# Learned estimates of DFT results for materials that may not exist (not first-principles results)

junction between SiGe (Ge fraction 0.46875) and Al0.0625Ga0.9375As0.6875P0.3125 (substrate: Ge(001)) | ML-HSE06 with spin–orbit coupling | estimated energy gap of Si0.53125Ge0.46875 0.70 eV
InAs/AlAs0.1875P0.8125 on In0.1875Ga0.8125P(110) | ML-HSE06 with spin–orbit coupling | estimated energy gap of InAs 0.253 eV
junction between InAs and In0.0625Al0.6875Ga0.25As (substrate: In0.625Al0.375As(001)) | ML-HSE06 with spin–orbit coupling | estimated energy gap of InAs 0.323 eV
In0.4375Al0.1875Ga0.375As0.25P0.75/In0.4375Al0.0625Ga0.5P on In0.4375Al0.5625As0.75P0.25(110) | ML-HSE06 with spin–orbit coupling | estimated energy gap of In0.4375Al0.1875Ga0.375As0.25P0.75 1.56 eV
junction between ZnCdSe (Zn fraction 0.375) and In0.75Al0.25As0.25P0.75 (substrate: InP(001)) | ML-HSE06 with spin–orbit coupling | estimated energy gap of Zn0.375Cd0.625Se 1.60 eV
junction between AlAsP (P fraction 0.8125) and In0.3125Al0.0625Ga0.625As (substrate: GaP(001)) | ML-HSE06 with spin–orbit coupling | estimated energy gap of AlAs0.1875P0.8125 2.02 eV
junction between GeSn (Sn fraction 0.03125) and AlAs (substrate: InP(001)) | ML-HSE06 with spin–orbit coupling | estimated energy gap of Ge0.96875Sn0.03125 0.270 eV
junction between AlGaSb (Al fraction 0.8125) and GaSb (substrate: In0.375Al0.625Sb(110)) | ML-HSE06 with spin–orbit coupling | estimated energy gap of Al0.8125Ga0.1875Sb 1.20 eV
junction between InP and GaAsSb (Sb fraction 0.375) (substrate: GaAs(110)) | ML-HSE06 with spin–orbit coupling | estimated energy gap of InP 1.35 eV
junction between GaAsP (P fraction 0.375) and SiGe (Ge fraction 0.34375) (substrate: GaAs(110)) | ML-HSE06 with spin–orbit coupling | estimated energy gap of GaAs0.625P0.375 1.53 eV
InAs/Al0.1875Ga0.8125As0.625P0.375 on InP(001) | ML-HSE06 with spin–orbit coupling | estimated energy gap of InAs 0.328 eV
junction between In0.75Al0.25As0.375P0.625 and CdSSe (Se fraction 0.375) (substrate: InP(001)) | ML-HSE06 with spin–orbit coupling | estimated energy gap of In0.75Al0.25As0.375P0.625 1.48 eV
junction between Al0.25Ga0.75P0.3125Sb0.6875 and In0.25Al0.75As0.625P0.375 (substrate: InP(001)) | ML-HSE06 with spin–orbit coupling | estimated energy gap of Al0.25Ga0.75P0.3125Sb0.6875 1.11 eV
junction between ZnCdS (Zn fraction 0.4375) and Ge (substrate: GaAs(001)) | ML-HSE06 with spin–orbit coupling | estimated energy gap of Zn0.4375Cd0.5625S 2.48 eV
junction between SiSn (Sn fraction 0.125) and Si0.28125Ge0.59375Sn0.125 (substrate: Si(001)) | ML-HSE06 with spin–orbit coupling | estimated energy gap of Si0.875Sn0.125 0.61 eV
junction between GaPSb (Sb fraction 0.8125) and Al0.4375Ga0.5625As0.125Sb0.875 (substrate: InP(001)) | ML-HSE06 with spin–orbit coupling | estimated energy gap of GaP0.1875Sb0.8125 0.78 eV
junction between AlGaAs (Al fraction 0.25) and SiGe (Ge fraction 0.5) (substrate: Ge(110)) | ML-HSE06 with spin–orbit coupling | estimated energy gap of Al0.25Ga0.75As 1.60 eV
junction between InAlN (In fraction 0.125) and Hg0.375Cd0.25Zn0.375O (substrate: Al0.1875Ga0.8125N(10−10)) | ML-HSE06 with spin–orbit coupling | estimated energy gap of In0.125Al0.875N 4.02 eV
junction between InGaSb (In fraction 0.1875) and InAlSb (In fraction 0.375) (substrate: In0.125Al0.875Sb(001)) | ML-HSE06 with spin–orbit coupling | estimated energy gap of In0.1875Ga0.8125Sb 0.311 eV
junction between AlGaSb (Al fraction 0.5625) and AlSb (substrate: Al0.125Ga0.875Sb(001)) | ML-HSE06 with spin–orbit coupling | estimated energy gap of Al0.5625Ga0.4375Sb 1.24 eV
junction between ZnCdSe (Zn fraction 0.4375) and Cd0.375Mg0.625S0.125Se0.6875Te0.1875 (substrate: Zn0.5Cd0.5Se(001)) | ML-HSE06 with spin–orbit coupling | estimated energy gap of Zn0.4375Cd0.5625Se 1.69 eV
junction between Al0.125Ga0.875As0.75Sb0.25 and ZnSe (substrate: GaAs(001)) | ML-HSE06 with spin–orbit coupling | estimated energy gap of Al0.125Ga0.875As0.75Sb0.25 1.12 eV
Al0.8125Ga0.1875As0.875P0.125/In0.25Al0.25Ga0.5As0.9375Sb0.0625 on In0.875Al0.125As(001) | ML-HSE06 with spin–orbit coupling | estimated energy gap of Al0.8125Ga0.1875As0.875P0.125 1.13 eV
In0.0625Ga0.9375P/GaAs0.125P0.875 on InP(110) | ML-HSE06 with spin–orbit coupling | estimated energy gap of In0.0625Ga0.9375P 0.76 eV